Values estimated by a neural network (not calculations).

At the ML-r²SCAN+U level, Ba3SrTa2V4O19 (space group P1, triclinic) (at 300 K) shows an isotopically pure lattice thermal conductivity of 1.2 W m-1 K-1.
At the ML-r²SCAN+rVV10 level, MgCaS2 (space group P21/c) shows an enthalpy of formation of -2.0 eV per atom.
According to ML-r2SCAN, MgNi2 intermetallic (space group P63/mmc, hexagonal) has a bulk modulus K of 137 GPa.
According to ML-r²SCAN+U, CaTiBi(PO4)3 (space group R3c) has a conduction-band effective mass of 17 m0.
At the ML model of the study of a defect (r²SCAN+rVV10, against HSE06's band edges, with one trapped carrier's self-interaction removed) level, the hydrogen interstitial (H_i) in cesium selenide (Cs2Se2) (space group Pbam, orthorhombic) (remark: further charges may be stable) shows a formation energy of the defect with the Fermi level at mid-gap, under growth conditions that favour it of 0.7 eV.
According to ML-r²SCAN+rVV10, cubic lanthanum monoselenide (100) on top of tetragonal HgCdTe2 (112) [zincblende (110)] (remark: this method failed a lab check) has an ideal work of separation (W_sep) of 1.1 J/m2.
At the ML-r2SCAN level, the (001) surface of barium osmium silver selenide (BaOsAg2Se4) (space group P4/mmm, tetragonal) shows a γ_surf of 0.3 J/m2.
According to ML-r2SCAN, Ta3Nb on a-SiO2 (remark: a learned potential made the glass) has an ideal work of separation with unrelaxed surfaces of 2.6 J/m2.
According to ML-HSE06 with spin-orbit coupling where it matters, CdGaO(BO3) (space group Pnma, orthorhombic) (carriers: electrons) has a conduction-band effective mass of 0.4 m0.
According to ML-r²SCAN+rVV10, ML zirconium nitride chloride on a cadmium (0001) electrode has a work of separation without relaxation of 0.4 J/m2.
At the ML-r2SCAN level, cadmium sulfide (0001) contacted by molybdenum mononitride shows a specific interface energy γ_i of -2.2 J/m2.
At the ML-r2SCAN level, titanium manganese germanide (Ti6MnGe) (space group R3m, rhombohedral) shows an estimated VBM–CBM gap of 0.0 eV.
At the ML-r2SCAN level, Se in Cu at 650 K shows a ΔG_seg (bulk → GB) of -0.8 eV.
According to ML-r2SCAN, potassium tantalum molybdenum selenide (K2Ta2MoSe6) (space group Imm2, orthorhombic) has a shear modulus of elasticity of 29 GPa.
At the ML-r²SCAN+rVV10 level, AgMg(110) on YTaO4(−111) (M′-fergusonite structure) (remark: this method failed a lab check) shows a separation work of 0.9 J/m2.
According to ML-r2SCAN, the (11-20) surface of Ba10Sr2Ca3Mg4 intermetallic (space group P-3m1, trigonal) has a WF of 2.5 eV.